{"formula": "film of Au3Cr on a-ZrO2", "xc": "ML-r²SCAN", "remark": "a learned potential made the glass", "unrelaxed W_sep [J/m^2]": 1.29}
{"formula": "film of Co3Ag on a-ZrO2", "xc": "ML-r²SCAN", "remark": "a learned potential made the glass", "unrelaxed W_sep [J/m^2]": 0.81}
{"formula": "film of Nb3Co on a-HfO2", "xc": "ML-r²SCAN", "remark": "a learned potential made the glass", "unrelaxed W_sep [J/m^2]": 3.02}
{"formula": "film of Zr3Rh on a-ZrO2", "xc": "ML-r²SCAN", "remark": "a learned potential made the glass", "unrelaxed W_sep [J/m^2]": 3.97}
{"formula": "AuPd on amorphous HfO2 with 7 O/nm² between them", "xc": "ML-r²SCAN", "remark": "a learned potential made the glass", "unrelaxed W_sep [J/m^2]": 2.37}
{"formula": "Ga3V on amorphous Al2O3", "xc": "ML-r²SCAN", "remark": "a learned potential made the glass", "unrelaxed W_sep [J/m^2]": 0.66}
{"formula": "film of crystalline Al3V on a-ZrO2", "xc": "ML-r²SCAN", "remark": "a learned potential made the glass", "unrelaxed W_sep [J/m^2]": 2.18}
{"formula": "Pb3Zr on amorphous HfO2", "xc": "ML-r²SCAN", "remark": "a learned potential made the glass", "unrelaxed W_sep [J/m^2]": 0.92}
{"formula": "crystalline Zr3ScN4 on amorphous ZrO2", "xc": "ML-r²SCAN", "remark": "a learned potential made the glass", "unrelaxed W_sep [J/m^2]": 2.49}
{"formula": "crystalline HfMg on amorphous HfO2", "xc": "ML-r²SCAN", "remark": "a learned potential made the glass", "unrelaxed W_sep [J/m^2]": 3.22}
{"formula": "Ga3Hf on amorphous HfO2", "xc": "ML-r²SCAN", "remark": "a learned potential made the glass", "unrelaxed W_sep [J/m^2]": 1.20}
{"formula": "film of crystalline W3TaC4 on a-HfO2", "xc": "ML-r²SCAN", "remark": "a learned potential made the glass", "unrelaxed W_sep [J/m^2]": 1.85}
{"formula": "Zr3Si on amorphous SiO2", "xc": "ML-r²SCAN", "remark": "a learned potential made the glass", "unrelaxed W_sep [J/m^2]": 2.38}
{"formula": "film of Zr3Ru on a-HfO2, interfacial oxygen 4.5 nm⁻²", "xc": "ML-r²SCAN", "remark": "a learned potential made the glass", "unrelaxed W_sep [J/m^2]": 3.66}
{"formula": "film of crystalline Ni3ZrN4 on a-HfO2", "xc": "ML-r²SCAN", "remark": "a learned potential made the glass", "unrelaxed W_sep [J/m^2]": 2.00}
{"formula": "film of crystalline TiW on a-ZrO2", "xc": "ML-r²SCAN", "remark": "a learned potential made the glass", "unrelaxed W_sep [J/m^2]": 4.10}